Properties predicted by machine learning for real and hypothetical materials (not calculations).

[ML-r2SCAN+rVV10 shifted to the HSE06 gap] Ge11H13N3O3 (#4): birefringence at 589 nm = 0.117
[ML-r2SCAN+rVV10 shifted to the HSE06 gap] FrRbAt2 (R-3m): birefringence at 589 nm = 0.0042
[ML-r2SCAN+rVV10 shifted to the HSE06 gap] C4H5O3Cl3 (#2): birefringence at 589 nm = 0.143
[ML-r2SCAN+rVV10 shifted to the HSE06 gap] C10H20Br4O4S (#2): birefringence at 589 nm = 0.077
[ML-r2SCAN shifted to the HSE06 gap] Li4IrO4 (R3m): birefringence at 589 nm = 0.96
[ML-r2SCAN shifted to the HSE06 gap] Mg3P2 (magnesium phosphide) (#164): birefringence at 589 nm = 0.114
[ML-r2SCAN shifted to the HSE06 gap] MgCdSe2 (R-3m): birefringence at 589 nm = 0.035
[ML-r2SCAN shifted to the HSE06 gap] potassium manganese iridium oxide (KMnIrO6) (#5): birefringence at 589 nm = 1.25
[ML-r2SCAN shifted to the HSE06 gap] Fe2GeS4Sn (#3): birefringence at 589 nm = 0.52
[ML-r2SCAN shifted to the HSE06 gap] GeMoNa2O6 (#163): birefringence at 589 nm = 0.177
[ML-r2SCAN shifted to the HSE06 gap+SOC] Cd2Sn2HgGeS5 (Cm): birefringence at 589 nm = 0.43
[ML-r2SCAN+rVV10 shifted to the HSE06 gap] P2S3Se3Sn (#146): birefringence at 589 nm = 0.64
[ML-r2SCAN+rVV10 shifted to the HSE06 gap] F6NO2Sb (#13): birefringence at 589 nm = 0.096
[ML-r2SCAN+rVV10 shifted to the HSE06 gap] KICl4 (P-1): birefringence at 589 nm = 0.64
[ML-r2SCAN shifted to the HSE06 gap] CuIO6Sr (#149): birefringence at 589 nm = 0.28
[ML-r2SCAN+rVV10 shifted to the HSE06 gap] rubidium europium iodide (RbEu2I5) (#58): birefringence at 589 nm = 0.0218
[ML-r2SCAN+rVV10 shifted to the HSE06 gap] Ga2PoSi (#122): birefringence at 589 nm = 0.136
[ML-r2SCAN shifted to the HSE06 gap] Na3NbO4 (Fmmm): birefringence at 589 nm = 0.080
[ML-r2SCAN shifted to the HSE06 gap] samarium bismuth oxide (SmBiO4) (#14): birefringence at 589 nm = 0.105
[ML-r2SCAN+rVV10 shifted to the HSE06 gap] AgInSe2 (I-42m): birefringence at 589 nm = 0.079
[ML-r2SCAN+U shifted to the HSE06 gap] CoO8Sr2V2 (#14): birefringence at 589 nm = 0.033
[ML-r2SCAN+rVV10 shifted to the HSE06 gap] zinc yttrium indium sulfide (Zn3YInS6) (#167): birefringence at 589 nm = 0.061
[ML-r2SCAN+rVV10 shifted to the HSE06 gap] C13H16N2O5 (P-1): birefringence at 589 nm = 0.43
[ML-r2SCAN shifted to the HSE06 gap] Na2ZrO3 (C2/c): birefringence at 589 nm = 0.093